Estimated by a model fitted to DFT

monoclinic HfO2 (space group P21/c), As on O's site next to F on O's site | ML-estimated HSE06 | complex binding energy (isolated defects minus complex) for As$_{O}$[2+] + F$_{O}$[+] → (As$_{O}$-F$_{O}$)[3+]: -0.09 eV
alpha-quartz SiO$_{2}$ (space group P3$_{2}$21, #154), Mg$_{Si}$-Na$_{i}$ associate | surrogate HSE06 | complex binding energy (isolated defects minus complex) for E$_{F}$ at the VBM: 0.1 eV
zinc blende GaP (space group F$\bar{4}$3m, #216), Ge$_{Ga}$-W$_{Ga}$ associate | ML-estimated HSE06 | complex binding energy (isolated defects minus complex) for Ge$_{Ga}$[+] + W$_{Ga}$[0] → (Ge$_{Ga}$-W$_{Ga}$)[+]: 0.03 eV
hexagonal GaN, C$_{Ga}$-Li$_{i}$ associate | ML-HSE06 | complex binding energy (isolated defects minus complex) for C$_{Ga}$[+] + Li$_{i}$[+] → (C$_{Ga}$-Li$_{i}$)[2+]: 0.32 eV
InGaZnO4 (space group P2/m), I on O's site next to a vacancy of O, an ordered alloy | surrogate HSE06 | complex binding energy (isolated defects minus complex) for I$_{O}$[+] + Vac$_{O}$[0] → (I$_{O}$-Vac$_{O}$)[+]: 0.78 eV
diamond cubic Si (space group Fd$\bar{3}$m, #227), Fe at an interstitial site neighboring vanadium at an interstitial site | surrogate HSE06 | complex binding energy (isolated defects minus complex) for neutral pair from neutral constituents: 0.74 eV
diamond-cubic Ge (space group Fd$\bar{3}$m, #227), Se$_{Ge}$-Fe$_{i}$ associate | ML-HSE06 | complex binding energy (isolated defects minus complex) for neutral pair from neutral constituents: 0.21 eV
wurtzite ZnO (space group P6$_{3}$mc, #186), N$_{O}$-O$_{i}$ associate | ML-HSE06 | complex binding energy (isolated defects minus complex) for N$_{O}$[3+] + O$_{i}$[0] → (N$_{O}$-O$_{i}$)[3+]: 1.71 eV
ordered Hf$_{0.5}$Zr$_{0.5}$O$_{2}$ (space group Pc, #7), C$_{Hf}$-Mn$_{Zr}$ associate, an ordered alloy | ML-predicted HSE06 | complex binding energy (isolated defects minus complex) for C$_{Hf}$[0] + Mn$_{Zr}$[0] → (C$_{Hf}$-Mn$_{Zr}$)[0]: 0.58 eV
wurtzite AlN (space group P63mc), As on N's site next to Zr on Al's site | ML-HSE06 | complex binding energy (isolated defects minus complex) for E$_{F}$ at the CBM: 0.69 eV
molybdenite (MoS$_{2}$) (space group P6$_{3}$/mmc, #194), Ti$_{Mo}$-O$_{i}$ associate | surrogate HSE06 | complex binding energy (isolated defects minus complex) for Ti$_{Mo}$[2−] + O$_{i}$[0] → (Ti$_{Mo}$-O$_{i}$)[2−]: 0.12 eV
alpha-Al2O3 (space group R-3c), Si on Al's site next to interstitial vanadium (V, which isn't a vacancy) | ML-HSE06 | complex binding energy (isolated defects minus complex) for E$_{F}$ at the CBM: 2.04 eV
zinc-blende SiGe (space group F-43m), O on Ge's site next to S on Si's site, an ordered alloy | ML-predicted HSE06 | complex binding energy (isolated defects minus complex) for O$_{Ge}$[0] + S$_{Si}$[0] → (O$_{Ge}$-S$_{Si}$)[0]: 2.29 eV
zinc-blende GaAs (space group F-43m), O on As's site next to W on Ga's site | ML-estimated HSE06 | complex binding energy (isolated defects minus complex) for O$_{As}$[−] + W$_{Ga}$[+] → (O$_{As}$-W$_{Ga}$)[0]: 1.33 eV
c-In$_{2}$O$_{3}$, W$_{In}$-Vac$_{O}$ associate | surrogate HSE06 | complex binding energy (isolated defects minus complex) for W$_{In}$[3+] + Vac$_{O}$[+] + e⁻ → (W$_{In}$-Vac$_{O}$)[3+]: -0.16 eV
2H-WS$_{2}$, Cl$_{S}$-Co$_{i}$ associate | ML-predicted HSE06 | complex binding energy (isolated defects minus complex) for Cl$_{S}$[0] + Co$_{i}$[+] → (Cl$_{S}$-Co$_{i}$)[+]: 0.01 eV